{"compound": "YAlO3", "space_group": "Pnma", "system": "(121) surface", "method": "ML-r2SCAN+U+rVV10", "ionization potential [eV]": 6.8}
{"compound": "HfTi/amorphous ZrO2 stack", "method": "ML-r2SCAN", "remark": "a learned potential made the glass", "unrelaxed work of separation [J/m²]": 4.7}
{"compound": "C8H8O4W (111) surface", "space_group": "Aea2", "method": "ML-RPBE", "adsorption energy of S by RPBE [eV]": 0.3}
{"compound": "CdZn4Te4S", "space_group": "Imm2", "system": "Al_Zn defect", "method": "ML-r2SCAN+rVV10 with HSE06 band edges", "remark": "further charges may be stable", "transition level above valence band (+1/0) [eV]": 2.0}
{"compound": "P42/mnm TiO2(110) on I41/a SrMoO4(112)", "method": "ML-r2SCAN+rVV10 with HSE06 band edges", "valence offset (film less substrate) [eV]": 1.0}
{"compound": "I4/mmm RbAgO(110) on F-43m LiZnN(110)", "method": "ML-r2SCAN+rVV10 with HSE06 band edges", "valence offset (film less substrate) [eV]": -1.9}
{"compound": "MgB2 (0001) (P6/mmm) grown on FeCo (110) (Pm-3m)", "method": "ML-r2SCAN+rVV10", "remark": "this method failed a lab check", "work of separation [J/m²]": 5.1}
{"compound": "ScCr3P2AuSe12", "space_group": "P-31c", "system": "(0001) surface, from the bulk band edges", "method": "ML-r2SCAN+rVV10", "ionization potential [eV]": 5.8}
{"compound": "amorphous Bi0.14As0.15Sb0.09Se0.62", "method": "ML-r2SCAN+rVV10", "remark": "a learned potential made the glass", "density [g/cm³]": 5.2}
{"compound": "Ca2V7CrO12", "space_group": "P-42m", "method": "ML-r2SCAN+U", "remark": "without LO-TO splitting", "highest zone-center phonon frequency [cm⁻¹]": 628}
{"compound": "MgBeCd2S4", "space_group": "P-1", "method": "ML-r2SCAN", "static dielectric constant": 8}
{"compound": "Cs2NaErCl6", "space_group": "P-1", "method": "ML-r2SCAN+rVV10", "bulk modulus [GPa]": 23}